ML-DD-r2SCANH with spin-orbit coupling predicts that SrSi4O9 in Ama2 has a predicted Eg of 9.00 eV.